Estimates for ideal, clean interfaces

P-6m2 TaN(10-11) on Pnma YScO3(001) by ML-r2SCAN+rVV10 (remark: this method failed a lab check: work of separation) -> W<sub>sep</sub> 2.5 J/m2
CrB-structured VB(101) with a Ni(001) overlayer by ML-r2SCAN+rVV10 (remark: this method has passed no lab check, and failed one on pairs that react) -> W<sub>sep</sub> 4.7 J/m2